Estimated by a model fitted to DFT

monoclinic HfO2 (space group P21/c), Al on Hf's site next to interstitial N by estimated HSE06 (remark: shallow levels aren't counted) → transition level above valence band (0/-2) 3.07 eV
4H-SiC (space group P63mc), P on C's site next to a vacancy of C by surrogate HSE06 (remark: shallow levels aren't counted) → CBM-referenced depth of ε(+3/+1) 2.05 eV
zinc-blende SiGe, extra, interstitial Fe atom paired with interstitial O, an ordered alloy by ML-estimated HSE06 (remark: shallow levels aren't counted) → charge transition level (+1/0) below the conduction band minimum 0.58 eV
hexagonal BN, O_N-Na_i complex by ML-predicted HSE06 → defect-pair binding energy for O_N(0) + Na_i(-1) → O_N–Na_i(-1) 1.82 eV
periclase (MgO), Ni_i-O_i pair by ML-predicted HSE06 → pair binding energy (Ni_i(+1) + O_i(0) → Ni_i–O_i(+1)) 0.43 eV
wurtzite GaN, Si_N-K_i complex by ML-estimated HSE06 (remark: shallow levels aren't counted) → transition level for +2/+1 relative to the VBM 0.76 eV
C (space group Fd-3m), 1NN complex of an empty C lattice site with interstitial Cu by ML-estimated HSE06 → binding energy for v_C(-1) + Cu_i(+1) → v_C–Cu_i(0) 5.84 eV
c-Si, complex of Na at a Si site and a N atom at an interstitial site by ML-HSE06 → binding energy of the -1 complex 1.49 eV
ZrO2, C_O-V_O pair in the 0 charge state, tetragonal by ML-predicted r2SCAN → migration barrier 1.48 eV
GaAs (space group F-43m), iron hopping via vacancies, zinc-blende, on Ga's site, paired with a vacancy of Ga, charge -1 by ML-HSE06 → activation energy for migration 2.16 eV
orthorhombic Si2N2O, Te atom at an interstitial site, q = +2 by surrogate r2SCAN → kinetic barrier to long-range diffusion 0.99 eV
Ga2O3 (space group C2/m), interstitial N atoms carrying total charge +5, β-phase by estimated r2SCAN → migration barrier 1.84 eV
theta-Al2O3, complex of substitutional W on the Al sublattice and a vacant O site by ML-predicted HSE06 → charge-conserving binding energy for W_Al(+1) + v_O(0) → W_Al–v_O(+1) 1.2 eV
ZnTe (space group F-43m), mobile interstitial Ru in the +1 charge state, zinc-blende by ML-estimated HSE06 → migration barrier 0.81 eV
beta-Si3N4 (space group P63/m), Br on N's site next to Sn on Si's site by estimated HSE06 → pair binding energy at total charge 0 1.89 eV
GaSb-I, Fe substituting for Ga in the first coordination shell of one N atom in an interstitial position by estimated HSE06 (remark: shallow levels aren't counted) → energy of the 0/-2 transition above the valence band top 0.5 eV
bixbyite Sc2O3, C on the Sc sublattice adjacent to the C_i defect by estimated HSE06 → binding energy (positive if they attract) (C_Sc(-1) + C_i(-2) → C_Sc–C_i(-3)) 3.28 eV
HfZrO4 (space group Pc), complex of a boron atom occupying a zirconium site and a F_O substitution, an ordered alloy by ML-HSE06 (remark: shallow levels aren't counted) → -2/-4 level, VBM-referenced 5.41 eV
diamond-cubic Ge, extra, interstitial O atom next to an O atom at an interstitial site by ML-estimated HSE06 → neutral binding energy 0.6 eV
CdTe, Ti_Cd–V_Cd complex with charge -2, zinc-blende by ML-predicted HSE06 → hopping barrier for long-range diffusion 1.35 eV
α-quartz GeO2 (space group P3121), complex of aluminum substituting for germanium and phosphorus substituting for oxygen by ML-estimated HSE06 → complex binding energy with E_F at the host's own trapped hole's level 4.36 eV
cubic Y2O3 (space group Ia-3), Fe atom at an interstitial site beside W on the Y site by ML-predicted HSE06 → complex binding energy, W_Y(0) + Fe_i(0) → W_Y–Fe_i(0) 0.85 eV
c-In2O3, Mo_In-V_O complex by ML-estimated HSE06 (remark: shallow levels aren't counted) → depth of the +2/+1 level below the CBM 0.44 eV